Approximate values from a learned model for possibly hypothetical materials (not calculations)

Crystal; Functional; Remark; Electron barrier from the first layer into the second [eV]
Si1−xGex (x = 0.15625)/In0.6875Al0.1875Ga0.125P heterojunction, strained to Ge (110); ML-HSE06 with spin–orbit coupling; this method failed a lab check; 0.47
In0.0625Al0.75Ga0.1875N/AlxGa1−xN (x = 0.9375) heterojunction, strained to AlN (10−10); ML-HSE06 with spin–orbit coupling; this method failed a lab check; 0.57
Al0.8125Ga0.1875As0.4375Sb0.5625/InAs on In0.25Al0.75As(001); ML-HSE06 with spin–orbit coupling; this method failed a lab check; -0.98
InP/Zn0.4375Cd0.5625S0.6875Te0.3125 on InP(001); ML-HSE06 with spin–orbit coupling; this method failed a lab check; 0.08
InxAl1−xAs (x = 0.875)/In0.375Al0.3125Ga0.3125As0.875Sb0.125 heterojunction, strained to In0.25Al0.75As (001); ML-HSE06 with spin–orbit coupling; this method failed a lab check; 0.38
AlxGa1−xAs (x = 0.125)/InxGa1−xP (x = 0.5) heterojunction, strained to InP (001); ML-HSE06 with spin–orbit coupling; this method failed a lab check; 0.20
In0.3125Ga0.6875As/In0.8125Al0.1875As on InAs(001); ML-HSE06 with spin–orbit coupling; this method failed a lab check; 0.17
ZnxCd1−xTe (x = 0.0625)/CdxMg1−xTe (x = 0.5) heterojunction, strained to CdTe (110); ML-HSE06 with spin–orbit coupling; this method failed a lab check; 0.44
In0.25Al0.25Ga0.5As/GaAs0.25Sb0.75 on AlAs(001); ML-HSE06 with spin–orbit coupling; this method failed a lab check; 0.18
InxGa1−xSb (x = 0.625)/InAs heterojunction, strained to GaSb (001); ML-HSE06 with spin–orbit coupling; this method failed a lab check; -0.74
InAs/In0.875Ga0.125As0.8125Sb0.1875 heterojunction, strained to GaSb (001); ML-HSE06 with spin–orbit coupling; this method failed a lab check; 0.05
Si0.71875Ge0.25Sn0.03125/Si0.40625Ge0.53125Sn0.0625 heterojunction, strained to Si0.5Ge0.5 (001); ML-HSE06 with spin–orbit coupling; this method failed a lab check; 0.21
In0.1875Ga0.8125P/GaAs0.125P0.875 on AlAs0.9375P0.0625(001); ML-HSE06 with spin–orbit coupling; this method failed a lab check; -0.12
AlxGa1−xAs (x = 0.1875)/InxGa1−xP (x = 0.375) heterojunction, strained to GaAs (001); ML-HSE06 with spin–orbit coupling; this method failed a lab check; 0.10
Zn0.625Cd0.375S/In0.6875Ga0.3125P on GaAs(001); ML-HSE06 with spin–orbit coupling; this method failed a lab check; 0.03
GaSb/HgxMg1−xSe (x = 0.6875) heterojunction, strained to InP (001); ML-HSE06 with spin–orbit coupling; this method failed a lab check; -1.18